# Properties predicted by machine learning for known or invented materials

At the ML-HSE06 level, glassy Si0.14As0.23Se0.63 (remark: a learned potential made the glass) shows an estimated gap without tail states of 2.52 eV.

At the ML-r2SCAN+rVV10 level, non-crystalline Ti<sub>26.9</sub>La<sub>4.6</sub>Pb<sub>3.9</sub>O<sub>64.6</sub> (remark: a learned potential made the glass) shows a formation energy of -3.25 eV/atom.